These calculated values have been blurred a little, so none is exact.

Method: approximate HSE06; property: metastable transition level above valence band (-2/-3); structure: a hafnium-site vacancy (V_Hf) in zircon-type hafnium silicate; value: 2.23 eV.
For an aluminum–fluorine defect pair (Al_Ga–F_N) in wurtzite gallium nitride (P63mc, hexagonal), the approximate r2SCAN metastable transition level above valence band (+2/+1) is 2.2 eV.
What does approximate HSE06 give for the metastable transition level above valence band (-1/-2) of an arsenic–nitrogen defect pair (As_Si–N_O) in α-quartz silica (remark: the host may rearrange around As_Si–N_O(-2))? about 5.17 eV.
For the metastable transition level above valence band (+5/+4) for a carbon–hydrogen defect pair (C_O–H_i) in hafnium oxide (Pca21, orthorhombic) (remark: C_O–H_i(+5) may not be converged), the approximate r2SCAN value is 2.51 eV.
With the approximate HSE06 functional, the metastable transition level above valence band (-6/-7) for a lanthanum–tungsten defect pair (La_Zr–W_Hf) in ordered Hf0.5Zr0.5O2 (Pc, monoclinic, atomically ordered alloy) (remark: La_Zr–W_Hf(-7) may not be converged; some electrons of La_Zr–W_Hf(-7) may be the host's own; the host may rearrange around La_Zr–W_Hf(-7)) works out to about 5.4 eV.
The approximate r2SCAN result for the metastable transition level above valence band (+1/0) of copper at an interstitial site (Cu_i) in alpha-quartz silica is 5.07 eV.
Approximate r2SCAN | a nitrogen–silicon defect pair (N_O–Si_Ge) in rutile germanium dioxide (remark: N_O–Si_Ge(+4) has rearranged away from the named sites) | metastable transition level above valence band (+4/+3) | about -0.2 eV
For a vacancy–hydrogen defect pair (V_O–H_i) in hafnon (hafnium silicate), the approximate HSE06 metastable transition level above valence band (+3/+2) is about 4.2 eV.
For the metastable transition level above valence band (-1/-2) of an yttrium–vacancy defect pair (Y_Al–V_Al) in sapphire (alumina) (remark: Y_Al–v_Al can rearrange into a lower defect), approximate PBE0 yields about 2.13 eV.
The table lists the approximate PBE0 metastable transition level above valence band (-2/-3) for a fluorine–vacancy defect pair (F_O–V_O) in hafnium oxide (Pca21, orthorhombic) as about 6.14 eV.
With exchange and correlation described by approximate HSE06, the metastable transition level above valence band (+7/+6) for a carbon–titanium defect pair (C_O–Ti_Al) in α-alumina (remark: C_O–Ti_Al(+7) may not be converged; the host may rearrange around C_O–Ti_Al(+7)) is 1.21 eV.
The metastable transition level above valence band (-1/-2) that approximate HSE06 assigns to F on O's site next to a vacancy of Hf in HfZrO4 (Pc, an ordered alloy) (remark: F_O–v_Hf can rearrange into a lower defect) is about 1.78 eV.
The metastable transition level above valence band (+1/0) that approximate r2SCAN assigns to a magnesium–hydrogen defect pair (Mg_Zr–H_i) in monoclinic zirconia (remark: the host may rearrange around Mg_Zr–H_i(+1)) is about 0.94 eV.
Result for a nitrogen–scandium defect pair (N_O–Sc_Hf) in ferroelectric orthorhombic hafnium oxide, approximate PBE0 level, metastable transition level above valence band (0/-1): about 2.7 eV.
In the case of In on Hf's site next to S on O's site in monoclinic HfO2 (P21/c) (remark: a level of In_Hf–S_O may be missing), the metastable transition level above valence band (0/-1) from approximate r2SCAN is about 1.6 eV.
Modelling a vacancy–hydrogen defect pair (V_Si–H_i) in beta-silicon nitride (remark: the host may rearrange around v_Si–H_i(-1)) with approximate HSE06, one finds that the metastable transition level above valence band (-1/-2) is about 2.54 eV.
